Estimates, from a fitted model

# ML-estimated static dielectric constant; ML-estimated thermal conductivity [W/(m K)]; ML-estimated highest phonon frequency [cm⁻¹]; ML-estimated volume per atom [Å³]
CaH6Ti2Se2O6 | 14.2, 1.72, 2573, 12.11
Y2SiTi2O9 | 22.0, 2.44, 971, 11.61
TaTiFeO$_{6}$ (P4$_{2}$/mnm) | 42.2, 4.13, 863, 10.98
Ba$_{2}$PY$_{0.08}$In$_{0.92}$La$_{0.036}$O$_{6.05}$ | 15.5, 2.71, 988, 14.09
GdGePO$_{6}$ | 10.6, 4.64, 1023, 11.59
Mg$_{3}$Pt$_{2}$Pb$_{3}$O$_{13}$ | 12.8, 5.1, 662, 12.22
Cs2SBr6 | 7.5, 0.56, 305, 33.8
Ba$_{2}$Nb$_{0.94}$P$_{0.06}$InLa$_{0.036}$O$_{6.05}$ | 30.5, 3.15, 812, 14.27